{"formula": "Os(0001) bonded to N-terminated Ti3AlN(111)", "xc": "ML-r²SCAN+rVV10", "remark": "this method failed a lab check", "work of separation W_sep [J/m²]": 4.77}
{"formula": "AgMg(110) bonded to β-gallia-type Ga2O3(100)", "xc": "ML-r²SCAN+rVV10", "remark": "this method failed a lab check", "work of separation W_sep [J/m²]": 1.01}
{"formula": "Ti(0001) on CoSi(001) (FeSi structure)", "xc": "ML-r²SCAN+rVV10", "remark": "this method failed a lab check", "work of separation W_sep [J/m²]": 4.64}
{"formula": "Al3Sc(111) on YOF(0001) (rhombohedral oxyfluoride structure)", "xc": "ML-r²SCAN+rVV10", "remark": "this method failed a lab check", "work of separation W_sep [J/m²]": 0.43}
{"formula": "Ga(010) bonded to Al-terminated Ti2AlC(0001)", "xc": "ML-r²SCAN+rVV10", "remark": "this method failed a lab check", "work of separation W_sep [J/m²]": 2.06}
{"formula": "Zn(0001) bonded to HfC(110)", "xc": "ML-r²SCAN+rVV10", "remark": "this method failed a lab check", "work of separation W_sep [J/m²]": 3.03}
{"formula": "K(110) bonded to La-terminated La2SiO5(010)", "xc": "ML-r²SCAN+rVV10", "remark": "this method failed a lab check", "work of separation W_sep [J/m²]": 0.48}
{"formula": "Ag(001) bonded to HfSi2(101)", "xc": "ML-r²SCAN+rVV10", "remark": "this method failed a lab check", "work of separation W_sep [J/m²]": 2.12}
{"formula": "Mg(0001) on BaO-ended BaSnO3(001) (cubic perovskite structure)", "xc": "ML-r²SCAN+rVV10", "remark": "this method failed a lab check", "work of separation W_sep [J/m²]": 0.71}
{"formula": "Ce(001) bonded to B-terminated HfB2(0001)", "xc": "ML-r²SCAN+rVV10", "remark": "this method failed a lab check", "work of separation W_sep [J/m²]": 5.22}
{"formula": "RuAl(110) bonded to MoSi2(110)", "xc": "ML-r²SCAN+rVV10", "remark": "this method failed a lab check", "work of separation W_sep [J/m²]": 4.36}
{"formula": "Mo(110) bonded to zinc blende-type SiC(110)", "xc": "ML-r²SCAN+rVV10", "remark": "this method failed a lab check", "work of separation W_sep [J/m²]": 4.13}
{"formula": "CuZn(110) bonded to MgF2(100)", "xc": "ML-r²SCAN+rVV10", "remark": "this method failed a lab check", "work of separation W_sep [J/m²]": 0.27}
{"formula": "Al(001) on CaZrO3(001) (orthorhombic perovskite structure)", "xc": "ML-r²SCAN+rVV10", "remark": "this method failed a lab check", "work of separation W_sep [J/m²]": 1.32}
{"formula": "Ni(001) on AlF3(10−10) (rhombohedral trifluoride structure)", "xc": "ML-r²SCAN+rVV10", "remark": "this method failed a lab check", "work of separation W_sep [J/m²]": 0.34}
{"formula": "Ca(001) bonded to layered boron nitride-type BN(0001)", "xc": "ML-r²SCAN+rVV10", "remark": "this method failed a lab check", "work of separation W_sep [J/m²]": 0.27}